# Properties predicted by machine learning for real and hypothetical materials

Crystal  Theory  Remark  Electron barrier from the first layer into the second [eV]
In$_{0.3125}$Al$_{0.6875}$As$_{0.4375}$Sb$_{0.5625}$–In$_{0.625}$Ga$_{0.375}$As$_{0.4375}$Sb$_{0.5625}$ heterointerface on a (001) InAs substrate  ML-HSE06+SOC  this method failed a lab check  -0.8